1. NiIn3Sn in Imm2, neutral Sn monovacancy (VSn), under tin-rich conditions: ML-r²SCAN formation enthalpy 0.87 eV
2. C7H11N3O3(1 1 0) surface in P-1: ML-r2SCAN+rVV10 surface energy γ 0.16 J m⁻²
3. YCu2Ga2 in I4/mmm: ML-r²SCAN modulus of rigidity 40.1 GPa
4. La9Y15Nb2GaRe3 in P-4m2: ML-r²SCAN modulus of rigidity 23.1 GPa
5. Sn2Se3 in R-3m, neutral Se monovacancy (VSe), under selenium-rich conditions: ML-r2SCAN+rVV10 formation enthalpy 1.36 eV
6. SnY2Se4(1 1 0) surface in Fd-3m, from the bulk band edges: ML-HSE ionization energy 5.17 eV
7. BaAu2SiSeS3 in P1, neutral S monovacancy (VS), under sulfur-rich conditions: ML-r2SCAN+rVV10 formation enthalpy 2.16 eV
8. N-terminated diamond (100) contacted by TaS2: ML-r²SCAN energy per unit interface area 3.04 J m⁻²
9. Mn3Ir9Sn4(0 0 1) surface in Cmmm: ML-r²SCAN surface energy γ 1.64 J m⁻²
10. Ag2PbMgS4 in I-4, (100) surface: ML-r²SCAN surface energy γ 0.46 J m⁻²
11. AlHfC2 in R-3m: ML-r²SCAN bulk modulus K 209 GPa
12. UH4C8O6(0 0 1) surface in P-1: ML-r2SCAN+rVV10 ionization energy 6.73 eV
13. Pt12In3Sb in P4/mmm: ML-r²SCAN orientation-averaged linear expansion coefficient α(300 K) 10.9 ×10⁻⁶ K⁻¹
14. amorphous Al79B21 oxynitride with 44% N: ML-r2SCAN+rVV10 (remark: a learned potential made the glass) formation energy per atom -2.22 eV/atom
15. hexagonal AgCoO2 (0001) on an AlTe (100) [Fm-3m] substrate: ML-r2SCAN+rVV10 (remark: this method failed a lab check) W_sep 1.73 J m⁻²
16. C33H24N4 in P1: ML-r2SCAN+rVV10 mh* 8.8 mₑ
17. monoclinic La2SiO5 (10-1) on a cubic ZnS (110) substrate: ML-r2SCAN+rVV10 (remark: this method failed a lab check) W_sep 0.85 J m⁻²
18. PbZr0.25Sn0.75O3/Ba0.5Sr0.5Zr0.25Hf0.75O3 interface on a (001) PbZr0.25Ti0.75O3 substrate: an ML model of a dielectric-dependent hybrid with spin–orbit coupling (remark: this method failed a lab check) ΔEc (Ba0.5Sr0.5Zr0.25Hf0.75O3 relative to PbZr0.25Sn0.75O3) 1.42 eV
19. PtIn3 in Im-3, (301) surface: ML-r²SCAN surface energy γ 0.81 J m⁻²
20. MgTi2Ir3(10-11) surface in P-3m1: ML-r²SCAN surface energy γ 2.17 J m⁻²
21. ScTi2Al4(1 0 1) surface in I4/mmm: ML-GGA-PBEsol surface energy γ 1.74 J m⁻²
22. a-Al2O3–La2O3–P2O5–TiO2 (48.6 mol% Al2O3, 29.9 mol% La2O3, 8.4 mol% P2O5, 13.1 mol% TiO2): ML-r2SCAN+rVV10 (remark: a learned potential made the glass) mass density (ρ) 4.33 g cm⁻³
23. FePrSi2(0 0 1) surface in Pnma: ML-r²SCAN work function φ 3.69 eV
24. SrTiCu2 in P4/mmm, Sr and Ti on each other's sites, charge: 0: ML-r²SCAN formation energy of a close antisite pair 1.95 eV
25. a-La2O3–TiO2–GeO2 (55 mol% La2O3, 32.6 mol% TiO2, 12.4 mol% GeO2): ML-r2SCAN+rVV10 (remark: a learned potential made the glass) mass density (ρ) 5.76 g cm⁻³
26. In0.125Ga0.875As0.8125P0.1875/GaAsP (18.75% P) interface on a (110) Ge substrate: ML-HSE06 with spin–orbit coupling (remark: this method failed a lab check) ΔEc (GaAs0.8125P0.1875 relative to In0.125Ga0.875As0.8125P0.1875) 0.08 eV
27. KFe(SeO3)2 in R-3: ML-r2SCAN+U (remark: without LO-TO splitting) highest-frequency Γ mode without LO–TO splitting 854 cm-1
28. In2Te5 in Pc: ML-r2SCAN+rVV10 electron effective mass 0.40 mₑ
29. Y6CuPSe3S9 in Pnma, Cu on Se's site: ML-DD-RSH-CAM (remark: further charges may be stable) transition level ε(0/−) measured from the VBM 1.78 eV
30. Al12Fe12RhAu7N32(1 0 0) surface in P21/c: ML-r²SCAN surface energy γ 1.41 J m⁻²
31. CsCuHfSe3 in P21/m: ML-r2SCAN+rVV10 formation energy -1.31 eV/atom
32. amorphous N72Si21Ge7 oxide: ML-r²SCAN (remark: a learned potential made the glass) εs 6.19